Calculated results with some random noise added

approximate HSE06 predicts that a single Cu interstitial immediately neighbouring the Mg_Hf substitutional defect in monoclinic HfO2 has a binding energy for Mg_Hf(-2) + Cu_i(+2) → Mg_Hf–Cu_i(0) of 1.95 eV.